Estimates from a network trained on simulations for materials that may not exist (not calculations):

| crystal | space group | method | result |
|---|---|---|---|
| Ra2MgMoO6 | Fm-3m | ML-r²SCAN | largest phonon band gap 70 cm^-1 |
| SrCo(SO₄)₂ | R3̄ | ML-r²SCAN+U shifted to the HSE06 gap | threshold energy for direct absorption of 1 per micrometer 5.64 eV |
| Zr₄AuGeC₂ | P6̄m2 | ML-r²SCAN | second-order elastic constant C12 98 GPa |
| film of rhombohedral NaInS₂(101̄4) on cubic GaSb(111)A, coincidence cell 2 | - | ML-r²SCAN+rVV10 with HSE06 band edges | ΔEc (NaInS₂ relative to GaSb) -0.35 eV |
| Ca₃Co₂Si₂N₃ | I4/mmm | ML-r²SCAN | ε2^inter(1.25 eV) 7.9 |
| CaHf₃ZnN | P4/mmm | ML-r²SCAN | net magnetization 0.001 μ_B/atom |
| TiFe4Si3 | Amm2 | ML-r²SCAN | mass per unit volume 6.28 g cm⁻³ |
| Ba₂Cu₁₇ | R3̄m | ML-r²SCAN | ħω of the lowest plasmon 8.3 eV |